Provenance: each value below was estimated by a machine-learned model emulating the named method, and none was calculated or measured. Some random noise has been added.

With exchange and correlation described by ML-HSE, the E_bind for neutral defects (positive if bound) for the vacancy–Sb complex (Va(Al)–Sb(Al)) in corundum (Al2O3) is 7.6 eV.
The short answer is that the ML-HSE binding energy (positive if they attract) (between neutral defects) for a pair made of a substitutional F dopant and a substitutional Cr dopant (F_C–Cr_C) in C (carbon) (Fd-3m, cubic) is about 5.9 eV.
In ML-HSE, the E_b (neutral defects, positive if bound) associated with a Na interstitial adjacent to a F interstitial (Naᵢ–Fᵢ) in 2H-molybdenum(IV) sulfide (P6₃/mmc) is 0.9 eV.
If ML-HSE is used for the As_W substitutional defect immediately neighbouring a vacant Se site in monolayer WSe2, the resulting pair binding energy (energy of the isolated neutral defects minus that of the neutral pair) is 2.0 eV.
The ML-HSE result for the binding energy (positive if they attract) (between neutral defects) of a defect pair of the O interstitial and a N dopant on a P site (O_i–N_P) in indium monophosphide is 0.44 eV.
For the complex binding energy for neutral pair from neutral constituents (positive if bound) for interstitial F adjacent to interstitial Hf in rutile TiO2 (P42/mnm), the ML-HSE value is 3.92 eV.
Turning to Si on Zn's site next to Y on Zn's site in zinc-blende ZnSe (F-43m), the ML-HSE binding energy for neutral defects (energy released on pairing) amounts to 0.18 eV.
ML-HSE | vanadium on Zn's site next to interstitial Ag in InGaZnO4 (P2/m, an ordered alloy) | binding energy Eb for neutral pair from neutral constituents (positive = bound) | about 0.6 eV
